Learned estimates of DFT results for real and hypothetical materials:

ML-r²SCAN with HSE06 band edges predicts that F on S's site in Co2Sn3S3 in R-3 (remark: further charges may be stable) has a (+1/0) defect level above the top of the valence band of 0.81 eV.